Crystal & Symmetry & Functional & Plasma frequency [eV] \\
\hline
Al$_{5}$Hf$_{3}$In & P$\bar{6}$2m, hexagonal & ML-DFT-r2SCAN & 3.32 \\